Task: estimate the ML-r2SCAN result for CeYbSe$_{3}$ (Cmcm).
Answer: density of states at the Fermi energy 1.35 per eV per atom

Q: What does ML-r2SCAN give for Al$_{2}$IrRhO$_{8}$ (R$\bar{3}$)?
A: The density is 6.81 g/cm³.